Estimates for ideal, clean interfaces

formula & method & remark & ideal work of separation [J/m2] \\
\hline
Co(100) (Fm-3m) deposited on Bi2Ru2O7(111) (Fd-3m) & surrogate r2SCAN+rVV10 & - & 2.49 \\
C2/m NbAs2(10-1) on Fm-3m NiSi2(110) & surrogate r2SCAN+rVV10 & - & 1.28 \\
ScGe(111) (Cmcm) deposited on V2AlC(10-10) (P63/mmc) & surrogate r2SCAN+rVV10 & - & 1.83 \\
Co2Si(001) (Pnma) deposited on KI(110) (Fm-3m) & surrogate r2SCAN+rVV10 & this method failed a lab check: work of separation & 0.71 \\
K(110) on W2C(101) (ζ-Fe2N structure) & surrogate r2SCAN+rVV10 & this method has passed no lab check, and failed one on pairs that react & 1.04 \\
LaSe(100) (Fm-3m) deposited on AgAlTe2(101) (I-42d) & surrogate r2SCAN+rVV10 & this method failed a lab check: work of separation & 0.97 \\
CdO(100) (Fm-3m) deposited on SrSe(100) (Fm-3m) & surrogate r2SCAN+rVV10 & - & 0.69 \\
NbAu2(11-20) (P6/mmm) deposited on YNi2(100) (Fd-3m) & surrogate r2SCAN+rVV10 & - & 3.6 \\
ZrMo2(100) (Fd-3m) deposited on PtSi(100) (Pnma) & surrogate r2SCAN+rVV10 & - & 4.3 \\
AuZn(111) (Pm-3m) deposited on Ge(110) (Fd-3m) & surrogate r2SCAN+rVV10 & this method failed a lab check: work of separation & 1.9 \\
La(0001) (P63/mmc) deposited on InGaN2(110) (Pmc21) [wurtzite (10-10)] & surrogate r2SCAN+rVV10 & this method failed a lab check: work of separation & 2.76 \\
Pd3Sn(100) (Pm-3m) deposited on Pt3Si(110) (C2/m) & surrogate r2SCAN+rVV10 & - & 3.47 \\